Provenance: each value below was estimated by a machine-learned model emulating the named method, and none was calculated or measured. Some random noise has been added.

Using ML-DFT (r2SCAN), we find that the relaxed work of separation (impurity left on the energetically preferred surface) for In (101)/N-terminated Ta2N (-12-11) with 2.9e14 H atoms per square centimetre between film and substrate (remark: not checked against measurements) is 1.2 J m⁻².
The predicted work of adhesion (energy per area to part the interface into relaxed surfaces, leaving the impurity where the energy is lower) for the Ir (001)/β-gallia-structured Al2O3 (100) boundary decorated with a sheet density of 1.4e15 B atoms per cm² (remark: this method failed a lab check: a work of adhesion's change between two substrates), using ML-r2SCAN+rVV10, is about 1.3 J m⁻².
If ML-hybrid DFT (HSE06) is used for the Mn adatom next to the V_S defect in 1L-WS2, the resulting neutral binding energy (referenced to the two isolated neutral defects, positive if pairing is favoured) is about 2.5 eV.
For Se on the Ge sublattice at the interface that Ge (111) forms with TaSi2 (remark: an idealized interface), the ML-DFT (r2SCAN) bulk-to-interface transfer energy (dopant energy at the best interface site minus that in the semiconductor) is -1.8 eV.
For the bulk-to-interface transfer energy (dopant energy at the best interface site minus that in the semiconductor) for the NbIr/Si (001) interface with an interstitial Cu atom (remark: an idealized interface), the ML-DFT (r2SCAN) value is -0.6 eV.
